Estimates, from a fitted model

For each compound: ML-estimated Debye characteristic temperature [kelvin]; ML-estimated nanoindentation hardness [GPa]; ML-estimated thermal conductivity [W/(m K)]; ML-estimated formation enthalpy [eV/atom]; ML-estimated tensile modulus [gigapascals]
Ga$_{20}$ScSb$_2$ 245, 2.63, 15.3, -0.15, 71
SrRbI$_3$ 116, 0.336, 0.62, -1.9, 16
Au$_{0.04}$Pd$_{0.96}$Te$_2$ 206, 1.66, 18.3, -0.30, 71
Sn$_{13}$Fe$_4$La$_3$ 248, 3.37, 6.0, -0.35, 100
SiSn$_2$Co$_5$ 381, 7.8, 15.2, -0.21, 200
CuGaEu$_2$Te$_4$ 177, 1.77, 1.10, -1.1, 47
Pb$_3$Cu 119, 1.06, 21.0, 0.06, 33
TaAlFe2 519, 11.1, 19.2, -0.37, 360
Sb$_3$Ir$_{0.996}$Pd$_{0.004}$ 271, 5.8, 15.1, -0.46, 160
Mn$_2$Sb$_{0.93}$Ge$_{0.07}$ 245, 2.08, 3.65, -0.11, 69
Al$_{0.91}$Ga$_{0.1}$Co$_{0.495}$Pt$_{0.495}$ 399, 8.0, 26.2, -0.77, 210
ordered Al$_{0.5}$In$_{0.5}$As 301, 4.71, 8.0, -0.44, 90
Nb0.8Er0.75Co0.25Sb 266, 4.87, 4.89, -0.69, 140
Cr$_6$YSi$_6$ 652, 11.8, 5.6, -0.39, 280
RbHo(WO4)2 306, 4.58, 2.58, -2.7, 100
MgLi$_2$Ge 463, 3.20, 3.43, -0.42, 80